Output of a DFT surrogate for real and hypothetical materials:

At the ML-DFT (r2SCAN) level, Ba<sub>3</sub>ZnIn<sub>6</sub>Cu<sub>3</sub>Ge<sub>2</sub> (space group I4mm) shows a predicted VBM–CBM gap of 0.00 eV. At the ML-DFT (r2SCAN) level, La<sub>2</sub>RhIr (space group P2<sub>1</sub>/m) shows a resistivity ρ at 300 K of 35.4 μΩ-cm. According to ML-r2SCAN+U, a neutral vacancy on the O sublattice (v<sub>O</sub>) in Na<sub>3</sub>VO<sub>4</sub> (space group Pmn2<sub>1</sub>) (at the O-rich extreme) has a formation energy of 5.39 eV. According to ML-RPBE, the (110) surface plane of Mn<sub>2</sub>CoGa (space group F-43m) has an O adsorption energy (RPBE) of -0.82 eV.